Estimates for ideal, clean interfaces

1. hexagonal Nb2AlC(0001)/cubic GaP(110) stack: ML-predicted r2SCAN+rVV10 (remark: this method failed a lab check: work of separation) work of separation 3.4 J/m²
2. hexagonal CrSi2(10-10)/orthorhombic PdP2O6(010) stack: ML-predicted r2SCAN+rVV10 work of separation 1.4 J/m²
3. MAX-phase Ti2AlN(10-10)/tetragonal ScPO4(100) stack: ML-predicted r2SCAN+rVV10 (remark: this method failed a lab check: work of separation) work of separation 0.6 J/m²
4. orthorhombic Rh2O3(100)/tetragonal BaO2(001) stack: ML-predicted r2SCAN+rVV10 work of separation 1.8 J/m²
5. P42/mnm RuO2(100) on C2/m SrBi2O4(100): ML-predicted r2SCAN+rVV10 (remark: this method failed a lab check: work of separation) work of separation 0.5 J/m²
6. cubic Fe(110)/cubic BeS(111)A stack: ML-predicted r2SCAN+rVV10 (remark: this method failed a lab check: work of separation) work of separation 1.5 J/m²
7. zircon-type GdVO4(110)/orthorhombic MgSiN2(100) stack: ML-predicted r2SCAN+rVV10 work of separation 1.5 J/m²
8. I4/mmm Y2BiO2(101) on R-3m NaErS2(0001): ML-predicted r2SCAN+rVV10 (remark: this method failed a lab check: work of separation) work of separation 1.2 J/m²